Properties predicted by machine learning for real and hypothetical materials.

We ran ML-r2SCAN on the (001) surface of Tl2MoSe4 (I-42m) and found that its ionisation energy is 5.71 eV.